Machine-learning estimates, not calculations

{"compound": "Pbcn FeAl3Si2(001) on Fm-3m TiN(100)", "method": "ML-estimated r2SCAN+rVV10", "ideal work of separation (W_sep) [J/m²]": 2.12}
{"compound": "P63/mmc Ti2InN(0001) on C2/m NbSb2(10-1)", "method": "ML-estimated r2SCAN+rVV10", "ideal work of separation (W_sep) [J/m²]": 2.76}
{"compound": "P-6m2 WN (10-12) on P63/mmc MoS2 (0001)", "method": "ML-estimated r2SCAN+rVV10", "remark": "this method failed a lab check: work of separation", "ideal work of separation (W_sep) [J/m²]": 1.57}
{"compound": "C2/m TaAs2(20-1) on P6/mmm LaCu2(10-11)", "method": "ML-estimated r2SCAN+rVV10", "ideal work of separation (W_sep) [J/m²]": 2.51}